In place of calculations or measurements, all entries below give a machine-learned model's estimate of what the named method would yield. Some random noise has been added.

With ML-DFT-HSE06, the E_b for neutral pair from neutral constituents (> 0 is attractive) for a Mo interstitial next to the Ti interstitial in 2H-molybdenum(IV) sulfide is 1.09 eV.
Using ML-DFT-HSE06, we find that the pair binding energy (neutral pair from neutral constituents, positive = bound) for the complex formed by palladium substituting for boron and silicon substituting for arsenic in cubic BAs is about 0.7 eV.
ML-DFT-HSE06 puts the E_bind (neutral defects, > 0 is attractive) for interstitial Au next to interstitial H in hexagonal La2O3 (P-3m1) at 4.05 eV.
For the Mn_i–Se_As pair in cubic BAs (F-43m), the ML-DFT-HSE06 binding energy Eb (> 0 is attractive) for neutral defects is about 0.7 eV.
For reference, the ML-DFT-HSE06 association energy for neutral defects (positive = bound) for a pair made of Cl at the O position and Sb at the Ge position in α-quartz germanium dioxide is 1.1 eV.
